Surrogate-model predictions for materials that may not exist (not first-principles results).

With ML-r2SCAN, we obtain for a neutral W vacancy in AuAlWO6 (space group Pmn21) (W-rich) an unrelaxed defect formation energy of 18.3 eV. With ML-r2SCAN, we obtain for a neutral N vacancy (VN) in ScCaSi<sub>4</sub>N<sub>7</sub> (space group P6<sub>3</sub>mc, #186) (μ_N at the N-rich limit) an unrelaxed defect formation energy of 5.00 eV. With ML-r2SCAN, we obtain for a neutral F vacancy in BaNi(CO3)F2 (space group Pbcm) (F-rich) an unrelaxed defect formation energy of 5.6 eV. Calculations on a neutral S vacancy (VS) in GaCdAsS (space group R3m, #160) (μ_S at the S-rich limit) with ML-r2SCAN yield an unrelaxed defect formation energy of 3.70 eV. With ML-r2SCAN, we obtain for a neutral La vacancy in ScMnLa (space group Pnma) (La-rich) an unrelaxed defect formation energy of 2.29 eV. Calculations on a neutral Ga vacancy in CuZn2GaS4 (space group I-42m) (Ga-rich) with ML-r2SCAN yield an unrelaxed defect formation energy of 4.62 eV. Calculations on a neutral Ni vacancy (VNi) in Si<sub>5</sub>Ni<sub>3</sub> (space group P6<sub>3</sub>/mcm, #193) (μ_Ni at the Ni-rich limit) with ML-r2SCAN yield an unrelaxed defect formation energy of 2.17 eV. Calculations on a neutral Sn vacancy (VSn) in tin(II) selenide (space group P4<sub>2</sub>/mmc, #131) (μ_Sn at the Sn-rich limit) with ML-r2SCAN yield an unrelaxed defect formation energy of 1.08 eV.